Within ML-DFT-r2SCAN, KSr3OsO6 (R-3c) is found to have an ab-plane effective electron mass of 10.6 m0.

Rb2Gd2TeS3 (P3m1) was studied in ML-r2SCAN+rVV10, where its ab-plane effective electron mass equals 0.58 m0.

Within ML-DFT-r2SCAN, rhombohedral Pb₁₆Zn₂Rb₅Cs₅ (R3̄m) is found to have an ab-plane effective electron mass of 0.45 m0.

Within ML-r2SCAN+U, trigonal W₂FeRbO₈ (P3̄m1) is found to have an ab-plane effective electron mass of 2.69 m0.

Within ML-DFT-r2SCAN, rhombohedral cadmium orthogermanate (Cd₂GeO₄) (R3̄) is found to have an ab-plane effective electron mass of 0.289 m0.

Within ML-r2SCAN+rVV10, tetragonal ReAgO₂H₄ (P4̄2₁m) is found to have an ab-plane effective electron mass of 1.85 m0.

Within ML-r2SCAN+U, rhombohedral CoCuS₂ (R3̄m) is found to have an ab-plane effective electron mass of 0.50 m0.

Within ML-DFT-r2SCAN, tetragonal RbAs₄F₁₃ (I4̄) is found to have an ab-plane effective electron mass of 2.47 m0.

Within ML-DFT-r2SCAN, trigonal SrZrP₂O₈ (P3̄) is found to have an ab-plane effective electron mass of 2.50 m0.

rhombohedral Ag₂RbSbBr₆ (R3) was studied in ML-r2SCAN+rVV10, where its ab-plane effective electron mass equals 0.94 m0.

trigonal Cd₅SeS₄ (P3m1) was studied in ML-r2SCAN+rVV10, where its ab-plane effective electron mass equals 0.162 m0.

rhombohedral lithium thiogallate (LiGaS₂) (R3̄m) was studied in ML-DFT-r2SCAN, where its ab-plane effective electron mass equals 0.40 m0.

tetragonal SrCu₂CaRa₂O₆ (P4/mmm) was studied in ML-DFT-r2SCAN, where its ab-plane effective electron mass equals 0.64 m0.

Within ML-DFT-r2SCAN, rhombohedral Nb₄Ti₅Na₂Rb₂O₂₂ (R3c) is found to have an ab-plane effective electron mass of 2.21 m0.

tetragonal Mn₄Lu₈Ba₅O₂₁ (I4/m) was studied in ML-r2SCAN+U, where its ab-plane effective electron mass equals 4.7 m0.

Within ML-r2SCAN+rVV10, tetragonal NiSrF₄ (P4/nmm) is found to have an ab-plane effective electron mass of 6.4 m0.

K2GeI2Cl2 (I4/mmm) was studied in ML-r2SCAN+rVV10, where its ab-plane effective electron mass equals 0.210 m0.

Within ML-r2SCAN+rVV10, rhombohedral MgNa₄Br₆ (R3̄c) is found to have an ab-plane effective electron mass of 0.34 m0.

Within ML-DFT-r2SCAN, tetragonal HfRb₃OF₅ (I4mm) is found to have an ab-plane effective electron mass of 0.56 m0.

Within ML-r2SCAN+rVV10, rhombohedral Ga₃Al₃Zr₃HfS₁₇ (R3̄m) is found to have an ab-plane effective electron mass of 0.38 m0.

CsBiHgCl6 (P312) was studied in ML-r2SCAN+U+rVV10, where its ab-plane effective electron mass equals 1.25 m0.

tetragonal HgTl₂GeS₄ (I4̄2m) was studied in ML-r2SCAN+rVV10, where its ab-plane effective electron mass equals 0.47 m0.

Within ML-r2SCAN+rVV10, Tl4Y3CeS8 (R-3m) is found to have an ab-plane effective electron mass of 1.61 m0.

rhombohedral Tl₂SbInCl₆ (R3) was studied in ML-r2SCAN+rVV10, where its ab-plane effective electron mass equals 1.14 m0.